Estimates, from a fitted model

Table. ML-estimated static dielectric constant.
Be2La5GdO11 (beryllium lanthanum gadolinium oxide) | 23
RbBi3F10 | 27
SrCa2Al2N4 (strontium calcium aluminum nitride) | 17
ZnFeGeO4(OH) | 12
AgAl(GeO3)2 | 9
Ba2DyNb0.75Ta0.25Ce0.018O6.04 | 39
SrZrSi3O9 | 8
KGdO2 (potassium gadolinium oxide) | 13
Ga0.04Al0.96As (gallium aluminum arsenide) | 10
Sb1.8Sc0.2Te3 | 150
NaCaP3O9 | 6.7
Pr2MnMgO6 | 20
Ca5Ta4O15 (calcium tantalum oxide) | 36
orthorhombic YTiNbO6 (yttrium titanium niobium oxide) (Pbcn) | 25
Ba2SrSc2O6 | 22
Ba2NbInLa0.0324Tm0.0036O6.05 | 30
Ca5Nb3TaO15 (calcium niobium tantalum oxide) | 36
Ca2CuB2O6 | 8
Fe0.1Cr2.9O4 | 12
PrAlS3 | 19
LiInRh4O8 | 11
RbCd4P3 (rubidium cadmium phosphide) | 17
ordered In0.25Ga0.75As | 13
Cu2SnO4 (copper tin oxide) | 12